Surrogate-model predictions

{"formula": "ZrO2", "case": "Au(i)^+3, tetragonal", "xc": "ML-HSE06", "kinetic barrier to long-range diffusion [eV]": 2.31}
{"formula": "rock-salt MgO", "case": "1NN complex of the La_Mg substitutional defect with O at a site normally held by Mg", "xc": "ML-predicted HSE06", "binding energy (positive if they attract) (La_Mg(+1) + O_Mg(0) → La_Mg–O_Mg(+1)) [eV]": 0.85}
{"formula": "beta-Ga2O3", "sg": "C2/m", "case": "Si-on-O substitution adjacent to the Ge_Ga substitutional defect", "xc": "estimated HSE06", "binding energy of the complex formed via Ge_Ga(+1) + Si_O(+2) → Ge_Ga–Si_O(+3) [eV]": -0.42}
{"formula": "h-BN", "sg": "P63/mmc", "case": "Y_B-Fe_i complex", "xc": "estimated HSE06", "binding energy for E_F pinned at the conduction band's bottom [eV]": 1.47}